Estimated by a model fitted to DFT

ML-predicted HSE06 hybrid DFT run on bixbyite In2O3, substitutional Cd on the In site paired with substitutional Zn on the In site (Cd_In–Zn_In) finished: binding energy (positive if they attract) (Cd_In(0) + Zn_In(+1) → Cd_In–Zn_In(+1)) = 0.93 eV
ML-estimated HSE06 hybrid DFT run on rutile GeO2 in P42/mnm, Zr on Ge's site next to interstitial Cr finished: binding energy (positive if they attract) (Zr_Ge(0) + Cr_i(+2) → Zr_Ge–Cr_i(+2)) = 0.27 eV
surrogate HSE06 hybrid DFT run on diamond cubic Si in Fd-3m, Bi on a lattice site paired with an interstitial Cu atom (Bi_Si–Cu_i) finished: binding energy (positive if they attract) (Bi_Si(+1) + Cu_i(+1) → Bi_Si–Cu_i(+2)) = -0.39 eV
estimated HSE06 hybrid DFT run on zinc-blende BAs, substitutional S on the As site paired with substitutional S on the As site (S_As–S_As) finished: binding energy (positive if they attract) (Fermi level at the valence band's top) = -0.43 eV
ML-estimated HSE06 hybrid DFT run on tetragonal SrTiO3 in I4/mcm, Be on Ti's site next to Mg on Ti's site finished: binding energy (positive if they attract) (Fermi level at mid-gap) = -0.19 eV
ML-estimated HSE06 hybrid DFT run on fluorite CaF2, substitutional Si on the Ca site paired with an interstitial Li atom (Si_Ca–Li_i) finished: binding energy (positive if they attract) (between neutral defects) = 1.9 eV
ML-predicted HSE06 hybrid DFT run on cubic GaAs, substitutional B on the Ga site paired with substitutional S on the As site (B_Ga–S_As) finished: binding energy (positive if they attract) (B_Ga(0) + S_As(+1) → B_Ga–S_As(+1)) = -0.27 eV
surrogate HSE06 hybrid DFT run on rhombohedral LaAlO3 in R-3c, substitutional Ca on the La site paired with an interstitial Fe atom (Ca_La–Fe_i) finished: binding energy (positive if they attract) (Ca_La(-1) + Fe_i(+2) → Ca_La–Fe_i(+1)) = 0.75 eV
ML-HSE06 hybrid DFT run on zinc-blende ZnSe, substitutional Sr on the Zn site paired with an interstitial H atom (Sr_Zn–H_i) finished: binding energy (positive if they attract) (Fermi level at mid-gap) = 0.31 eV
estimated HSE06 hybrid DFT run on zinc-blende ZnS in F-43m, substitutional Cl on the S site paired with substitutional Sc on the Zn site (Cl_S–Sc_Zn) finished: binding energy (positive if they attract) (Fermi level at mid-gap) = -0.39 eV
ML-HSE06 hybrid DFT run on monoclinic HfO2 in P2_1/c, substitutional Mo on the Hf site paired with substitutional Zr on the Hf site (Mo_Hf–Zr_Hf) finished: binding energy (positive if they attract) (Mo_Hf(+2) + Zr_Hf(0) → Mo_Hf–Zr_Hf(+2)) = -0.01 eV
estimated HSE06 hybrid DFT run on diamond (C), In on a lattice site paired with an interstitial Cu atom (In_C–Cu_i) finished: binding energy (positive if they attract) (Fermi level at the valence band's top) = 0.69 eV